Machine-learning estimates, not calculations

Compound & Method & Remark & Interfacial work of separation [J m⁻²] \\
\hline
tetragonal PbClF(001) with a trigonal CaZn2P2(0001) overlayer & surrogate r2SCAN+rVV10 & - & 0.3 \\
cubic Cu2O(110) with a cubic PaIr3(100) overlayer & surrogate r2SCAN+rVV10 & this method failed a lab check: work of separation & 2.7 \\
hexagonal Mg(0001) with a cubic LaPt2(100) overlayer & surrogate r2SCAN+rVV10 & - & 2.3 \\
cubic Ir3Ge7(110) with a tetragonal TiAlN2(110) [rock salt (100)] overlayer & surrogate r2SCAN+rVV10 & - & 1.6 \\
cubic MgCu2(100) with a cubic V3Si(110) overlayer & surrogate r2SCAN+rVV10 & - & 3.7 \\
cubic Mo3Ga(100) with a hexagonal ZrB2(10-11) overlayer & surrogate r2SCAN+rVV10 & - & 3.9 \\
tetragonal BaS3(101) with a rhombohedral Sr2NI(0001) overlayer & surrogate r2SCAN+rVV10 & - & 0.3 \\
cubic LaRh2(100) with a tetragonal TiH2(101) overlayer & surrogate r2SCAN+rVV10 & - & 2.8 \\